Properties predicted by machine learning (not simulated directly).

* Al0.71B0.17Y0.12O1.5 glass: ML-r2SCAN+rVV10 (remark: a learned potential made the glass) formation energy per atom (E_form) -3.2 eV atom⁻¹
* Ga9Sb44Se8Te39 glass: ML-r2SCAN+rVV10 (remark: a learned potential made the glass) formation energy per atom (E_form) -0.1 eV atom⁻¹
* Si0.38Hf0.34Y0.28O1.86 glass: ML-r2SCAN+rVV10 (remark: a learned potential made the glass) formation energy per atom (E_form) -3.5 eV atom⁻¹
* amorphous Ti50Al30B20: ML-DFT-r2SCAN (remark: a learned potential made the glass) formation energy per atom (E_form) -0.3 eV atom⁻¹
* amorphous W64Sc36 oxide: ML-r2SCAN+rVV10 (remark: a learned potential made the glass) formation energy per atom (E_form) -2.7 eV atom⁻¹
* B12Fe50Mo38 glass: ML-DFT-r2SCAN (remark: a learned potential made the glass) formation energy per atom (E_form) 0.2 eV atom⁻¹
* GeLuOxNy glass (Ge:Lu = 54:46, O:N = 17:83): ML-r2SCAN+rVV10 (remark: a learned potential made the glass) formation energy per atom (E_form) -1.2 eV atom⁻¹
* Ti0.44Zr0.3Sr0.26O1.74 glass: ML-r2SCAN+rVV10 (remark: a learned potential made the glass) formation energy per atom (E_form) -3.5 eV atom⁻¹
* amorphous Si52Ca37N11 oxynitride with 18% N: ML-r2SCAN+rVV10 (remark: a learned potential made the glass) formation energy per atom (E_form) -2.7 eV atom⁻¹
* amorphous Ge36Se54S10: ML-r2SCAN+rVV10 (remark: a learned potential made the glass) formation energy per atom (E_form) -0.2 eV atom⁻¹
* Ge0.6W0.4O2.4 glass: ML-r2SCAN+rVV10 (remark: a learned potential made the glass) formation energy per atom (E_form) -1.9 eV atom⁻¹
* melt-quenched amorphous Hf17.2Lu10.2Si7.7O65: ML-r2SCAN+rVV10 (remark: a learned potential made the glass) formation energy per atom (E_form) -3.6 eV atom⁻¹
* Ti0.4Al0.31Ta0.29O1.99 glass: ML-r2SCAN+rVV10 (remark: a learned potential made the glass) formation energy per atom (E_form) -3.2 eV atom⁻¹
* amorphous Si80Al20 oxynitride with 20% N: ML-r2SCAN+rVV10 (remark: a learned potential made the glass) formation energy per atom (E_form) -2.5 eV atom⁻¹
* Ge13S70Sb9Se8 glass: ML-r2SCAN+rVV10 (remark: a learned potential made the glass) formation energy per atom (E_form) -0.1 eV atom⁻¹
* B16Co10Si10Te64 glass: ML-DFT-r2SCAN (remark: a learned potential made the glass) formation energy per atom (E_form) 0.0 eV atom⁻¹
* amorphous Ge67Si17Ga16: ML-r2SCAN+rVV10 (remark: a learned potential made the glass) formation energy per atom (E_form) 0.2 eV atom⁻¹
* B–C–H glass (60 at.% B, 38 at.% C and 2 at.% H, mass density 2.360 g cm⁻³): ML-r2SCAN+rVV10 (remark: a learned potential made the glass) formation energy per atom (E_form) 0.3 eV atom⁻¹
* amorphous Ta61Sn26Ge13 oxide: ML-r2SCAN+rVV10 (remark: a learned potential made the glass) formation energy per atom (E_form) -2.6 eV atom⁻¹
* amorphous Si53B37Al10 oxide: ML-r2SCAN+rVV10 (remark: a learned potential made the glass) formation energy per atom (E_form) -2.8 eV atom⁻¹
* Si-N glass (20 at.% N, balance Si, mass density 1.889 g cm⁻³): ML-r2SCAN+rVV10 (remark: a learned potential made the glass) formation energy per atom (E_form) 0.0 eV atom⁻¹
* In0.93Ge0.07O1.535 glass: ML-r2SCAN+rVV10 (remark: a learned potential made the glass) formation energy per atom (E_form) -1.8 eV atom⁻¹
* SiZrOxNy glass (Si:Zr = 89:11, O:N = 84:16): ML-r2SCAN+rVV10 (remark: a learned potential made the glass) formation energy per atom (E_form) -2.7 eV atom⁻¹
* As57S43 glass: ML-r2SCAN+rVV10 (remark: a learned potential made the glass) formation energy per atom (E_form) 0.0 eV atom⁻¹